Surrogate-model predictions

Within surrogate r²SCAN+rVV10, a Pd3Sn (100)/TiRe (110) stack is found to have an ideal work of separation of 4.51 J m⁻².

Within surrogate r²SCAN+rVV10, a Xe (111)/hexagonal MoS2 (0001) stack is found to have an ideal work of separation of 0.15 J m⁻².

Within surrogate r²SCAN+rVV10, a monoclinic HfO2 (111)/AlInAs2 (100) [zincblende (110)] stack is found to have an ideal work of separation of 1.24 J m⁻².

Within surrogate r²SCAN+rVV10, Pm-3m Mg3NF3(100) on Fm-3m SrO(100) is found to have an ideal work of separation of 0.67 J m⁻².

Sb(0001) on Ta-ended TaN(10−11) (tungsten carbide structure) was studied in surrogate r²SCAN+rVV10 (remark: this method has passed no lab check, and failed one on pairs that react), where its ideal work of separation equals 2.56 J m⁻².

Within surrogate r²SCAN+rVV10, P21/m TaS3(10-2) on P-3m1 ZrTe2(0001) is found to have an ideal work of separation of 0.17 J m⁻².

Within surrogate r²SCAN+rVV10, Pm-3m TmAu(100) on Pnma Ca2Sn(100) (remark: this method failed a lab check: work of separation) is found to have an ideal work of separation of 1.68 J m⁻².

Within surrogate r²SCAN+rVV10, a Ti5Se4 (110)/Ta3B2 (100) stack is found to have an ideal work of separation of 2.16 J m⁻².

Within surrogate r²SCAN+rVV10, a TiGe2 (010)/Ca2Si (100) stack (remark: this method failed a lab check: work of separation) is found to have an ideal work of separation of 1.54 J m⁻².

Within surrogate r²SCAN+rVV10, a KGa3 (112)/LaP (100) stack is found to have an ideal work of separation of 0.96 J m⁻².

a TiIr3 (100)/Cu2GeTe3 (010) stack was studied in surrogate r²SCAN+rVV10, where its ideal work of separation equals 2.78 J m⁻².

Within surrogate r²SCAN+rVV10, a Mg (0001)/AuZn (100) stack is found to have an ideal work of separation of 2.24 J m⁻².

a Ti3AlC (100)/ThTe (100) stack was studied in surrogate r²SCAN+rVV10, where its ideal work of separation equals 3.05 J m⁻².

a Ge (110)/Cu3NbS4 (110) stack was studied in surrogate r²SCAN+rVV10, where its ideal work of separation equals 1.05 J m⁻².

P-4m2 InGaSb2(001) [zincblende (100)] on Fm-3m RbH(100) was studied in surrogate r²SCAN+rVV10, where its ideal work of separation equals 0.55 J m⁻².

Within surrogate r²SCAN+rVV10, RuAl(110) on NiSi(011) (MnP structure) (remark: this method has passed no lab check, and failed one on pairs that react) is found to have an ideal work of separation of 3.61 J m⁻².

Within surrogate r²SCAN+rVV10, a Nb3B2 (100)/In (101) stack is found to have an ideal work of separation of 2.67 J m⁻².

a NbAs (101)/Ba3P4 (110) stack was studied in surrogate r²SCAN+rVV10 (remark: this method failed a lab check: work of separation), where its ideal work of separation equals 1.76 J m⁻².

Within surrogate r²SCAN+rVV10, Fdd2 Ba3P4(010) on P-3m1 ZrS2(0001) is found to have an ideal work of separation of 0.66 J m⁻².

Within surrogate r²SCAN+rVV10, a Hf3Si2 (100)/YZn (111) stack is found to have an ideal work of separation of 3.06 J m⁻².

Within surrogate r²SCAN+rVV10, a Li (110)/Ca2V2O7 (100) stack (remark: this method failed a lab check: work of separation) is found to have an ideal work of separation of 1.71 J m⁻².

Within surrogate r²SCAN+rVV10, Ni (111) in contact with WC-ended W2C (110) (remark: this method has passed no lab check, and failed one on pairs that react) is found to have an ideal work of separation of 4.15 J m⁻².

a HfN (100)/KH (100) stack was studied in surrogate r²SCAN+rVV10 (remark: this method failed a lab check: work of separation), where its ideal work of separation equals 0.71 J m⁻².

a TaS2 (0001)/YH2 (111) stack was studied in surrogate r²SCAN+rVV10, where its ideal work of separation equals 2.07 J m⁻².

P63/mmc La(0001) on P-3m1 TiTe2(0001) was studied in surrogate r²SCAN+rVV10, where its ideal work of separation equals 2.08 J m⁻².

Within surrogate r²SCAN+rVV10, a ScB2 (10-11)/W2C (101) stack is found to have an ideal work of separation of 4.04 J m⁻².

Within surrogate r²SCAN+rVV10, NiAl (110) in contact with HfSiO4 (101) (remark: this method failed a lab check: a work of adhesion's change between two substrates) is found to have an ideal work of separation of 1.19 J m⁻².

a HfN (100)/Fe4N (110) stack was studied in surrogate r²SCAN+rVV10, where its ideal work of separation equals 3.13 J m⁻².

V (110) in contact with Si-ended CoSi (111) was studied in surrogate r²SCAN+rVV10 (remark: this method has passed no lab check, and failed one on pairs that react), where its ideal work of separation equals 4.88 J m⁻².

a TaNi2 (110)/DyH2 (110) stack was studied in surrogate r²SCAN+rVV10, where its ideal work of separation equals 2.51 J m⁻².

a CuAl2 (110)/TaSi2 (0001) stack was studied in surrogate r²SCAN+rVV10, where its ideal work of separation equals 3.31 J m⁻².

an orthorhombic SrZrO3 (010)/AgLaOS (102) stack was studied in surrogate r²SCAN+rVV10, where its ideal work of separation equals 1.45 J m⁻².